Estimates for ideal, clean interfaces

estimated r2SCAN+rVV10 gives the hexagonal Be(0001)/orthorhombic Nb$_{2}$B$_{3}$(010) interface an interfacial work of separation of 3.89 J/m2. estimated r2SCAN+rVV10 predicts that the fcc Cu(100)/tetragonal CsAgO(101) interface (remark: this method failed a lab check: work of separation) has an interfacial work of separation of 0.49 J/m2. estimated r2SCAN+rVV10 gives the tetragonal BaCu$_{2}$O$_{2}$(100)/perovskite SrBiO$_{3}$(011) interface an interfacial work of separation of 1.36 J/m2. estimated r2SCAN+rVV10 gives the trigonal TiTe$_{2}$(0001)/hexagonal Zr$_{5}$Al$_{3}$C(10$\bar{1}$1) interface an interfacial work of separation of 1.47 J/m2. estimated r2SCAN+rVV10 predicts that Fm-3m NaH(100) on R-3m CaGa2As2(11-20) has an interfacial work of separation of 0.49 J/m2. estimated r2SCAN+rVV10 gives Ba(110) bonded to NaTaO$_{3}$(120) (orthorhombic perovskite structure) (remark: this method failed a lab check: a work of adhesion's change between two substrates) an interfacial work of separation of 1.08 J/m2. estimated r2SCAN+rVV10 gives the monoclinic Lu$_{2}$WO$_{6}$(101)/monoclinic InNbO$_{4}$(010) interface an interfacial work of separation of 2.07 J/m2. estimated r2SCAN+rVV10 predicts that the fcc Rh(100)/C15 YRh$_{2}$(110) interface has an interfacial work of separation of 4.06 J/m2. estimated r2SCAN+rVV10 predicts that the fcc Pb(100)/cubic Ge(110) interface (remark: this method failed a lab check: work of separation) has an interfacial work of separation of 1.18 J/m2. estimated r2SCAN+rVV10 predicts that K(110) on LiTaO3(10−10) (lithium niobate structure) (remark: this method failed a lab check: a work of adhesion's change between two substrates) has an interfacial work of separation of 0.81 J/m2. estimated r2SCAN+rVV10 predicts that the cubic Laves phase YPt$_{2}$(100)/tetragonal FeNi(001) interface has an interfacial work of separation of 3.62 J/m2. estimated r2SCAN+rVV10 gives the cubic TaN(100)/tetragonal ZnP$_{2}$(001) interface (remark: this method failed a lab check: work of separation) an interfacial work of separation of 1.17 J/m2. estimated r2SCAN+rVV10 predicts that the hexagonal PtSn(10$\bar{1}$0)/tetragonal Ni$_{2}$B(211) interface has an interfacial work of separation of 2.34 J/m2. estimated r2SCAN+rVV10 gives Al(001) bonded to YF$_{3}$(111) (β-YF3 structure) (remark: this method failed a lab check: a work of adhesion's change between two substrates) an interfacial work of separation of 0.45 J/m2. estimated r2SCAN+rVV10 predicts that the rutile RuO$_{2}$(101)/trigonal CaMg$_{2}$As$_{2}$(10$\bar{1}$1) interface (remark: this method failed a lab check: work of separation) has an interfacial work of separation of 1.23 J/m2. estimated r2SCAN+rVV10 predicts that Y(0001) bonded to Ca-ended CaZrO$_{3}$(010) (orthorhombic perovskite structure) (remark: this method failed a lab check: a work of adhesion's change between two substrates) has an interfacial work of separation of 1.65 J/m2. estimated r2SCAN+rVV10 predicts that Ag(001) bonded to HfC(110) (rock salt structure) (remark: this method has passed no lab check, and failed one on pairs that react) has an interfacial work of separation of 2.45 J/m2. estimated r2SCAN+rVV10 gives Fm-3m Th(111) on P213 CoSi(111) an interfacial work of separation of 4.25 J/m2. estimated r2SCAN+rVV10 gives Y(0001) bonded to TiAl-ended Ti$_{3}$AlC(001) (antiperovskite structure) (remark: this method has passed no lab check, and failed one on pairs that react) an interfacial work of separation of 2.49 J/m2. estimated r2SCAN+rVV10 predicts that the rutile RuO$_{2}$(100)/orthorhombic BaSiN$_{2}$(010) interface (remark: this method failed a lab check: work of separation) has an interfacial work of separation of 1.13 J/m2. estimated r2SCAN+rVV10 gives the orthorhombic BaBr$_{2}$(001)/rhombohedral Bi$_{2}$Te$_{2}$S(0001) interface an interfacial work of separation of 0.25 J/m2. estimated r2SCAN+rVV10 gives the cubic FeCo(110)/tetragonal PbTiO$_{3}$(100) interface (remark: this method failed a lab check: work of separation) an interfacial work of separation of 1.64 J/m2. estimated r2SCAN+rVV10 predicts that the L10 NbIr(101)/monoclinic MgWO$_{4}$(010) interface (remark: this method failed a lab check: work of separation) has an interfacial work of separation of 1.45 J/m2. estimated r2SCAN+rVV10 predicts that the orthorhombic VB(010)/cubic Mo$_{3}$Si(100) interface has an interfacial work of separation of 5.13 J/m2.